Surrogate-model predictions

orthorhombic Y₃Ge₅(001) deposited on orthorhombic Cu₃Sn(001) by surrogate r2SCAN+rVV10 → ideal work of separation 1.74 J/m²